Properties predicted by machine learning for known or invented materials.

We ran ML-r2SCAN+U on Ca₂FeAl₂HSi₄SnO₁₆ (space group P1̄, no. 2) and found that its predicted band gap is 3.0 eV.
We ran ML-r2SCAN+rVV10 with HSE06 band edges on F on Te's site in YCuTe2 (space group P3m1) (in the growth that favours it most) (remark: further charges may be stable) and found that its formation energy with Fermi level in mid gap is 2.0 eV.
We ran ML-r²SCAN on a MnRu/a-HfO₂ gate stack (remark: a learned potential made the glass; this method failed a lab check) and found that its effective work function is 4.3 eV.
We ran ML-r2SCAN+U on Ba₂Th₃Ga₄PbO₁₄ (space group P1̄, no. 2) (remark: without LO-TO splitting) and found that its highest zone-center phonon frequency is 721 cm-1.
We ran ML-r2SCAN+rVV10 on Fd-3m Gd2Ti2O7(100) on Fm-3m LiF(100) (remark: this method failed a lab check) and found that its work of separation is 0.6 J/m².
We ran ML-r²SCAN on BaSr₂O₃ (space group Immm, no. 71) (evaluated at temperature T = 300 K) and found that its isotopically pure lattice thermal conductivity is 4 W/(m K).
We ran ML-r²SCAN on a TiAl₃ contact to CdS(0001) and found that its interface energy is 0.3 J/m².
We ran ML-r²SCAN on Hg and Zn on each other's sites in Hg₈Zn₇VO₁₆ (space group C2/m, no. 12) (charge: 0) and found that its energy to exchange two nearby atoms is 1.1 eV.
We ran ML-r²SCAN on Ag2Cl3 (space group C2/m) and found that its predicted band gap is 0.0 eV.
When Hf₃MoN₆ (space group Ibca, no. 73) is calculated with ML-r²SCAN, the electronic permittivity by r2SCAN is 11.
When BaSc₃MnCrRh₂ (space group P4̄m2, no. 115) is calculated with ML-r²SCAN (remark: without LO-TO splitting), the highest zone-center phonon frequency is 260 cm-1.
We ran an ML model of a learned potential on a-MgO-SiO₂-Al₂O₃ (43.5 mol% SiO₂ and 8.7 mol% Al₂O₃, balance MgO) and found that its density is 2.7 g/cm³.
When the (012) face of YCuO₂ (space group P2₁/m, no. 11) is calculated with ML-r2SCAN+U+rVV10, the ionization energy is 4.8 eV.
When the (011) surface of C17H15ClO (space group P-1) is calculated with ML-r²SCAN, the ionization energy is 5.4 eV.
When CuSrPt₂O₆ (space group Cmmm, no. 65) is calculated with ML-r2SCAN+U, the static dielectric constant is 12.
We ran ML-r2SCAN+rVV10 on the PrPt₂(110)/LaCu₂(0001) interface (remark: this method failed a lab check) and found that its work of separation is 3.1 J/m².
When Ge-site N (N_Ge) in orthorhombic Ca₂Ge is calculated with ML-r2SCAN with HSE06 band edges (remark: further charges may be stable), the transition level above valence band (+1/0) is 0.4 eV.
When amorphous Ge27As6Se67 is calculated with ML-r2SCAN with HSE06's shift (remark: a learned potential made the glass; this method failed a lab check), the predicted Tauc gap is 1.7 eV.
When Si₂S₃ (space group Pnma, no. 62) is calculated with ML-r2SCAN+rVV10, the bulk modulus is 35 GPa.
When CdSe/Al0.4375Ga0.5625Sb on MgS0.5Te0.5(110) is calculated with ML-HSE06+SOC (remark: this method failed a lab check), the hole barrier from the first layer into the second is -1.4 eV.
We ran ML-r²SCAN on Ca₂₄TiCo₈Si₃ (space group P4̄2m, no. 111) and found that its predicted band gap is 0.0 eV.
When a-Ta₀.₉Zr₀.₁O₂.₄₅ on monolayer MoTe₂ is calculated with ML-r2SCAN with hybrid band edges (remark: a learned potential made the glass; this method failed a lab check), the electron barrier is 0.5 eV.
When the (101) face of InS (space group Pnnm, no. 58) is calculated with ML-r2SCAN+rVV10, the ionization energy is 5.5 eV.
We ran ML-r²SCAN on PtAg₃ (space group Im3̄, no. 204) and found that its predicted band gap is 0.0 eV.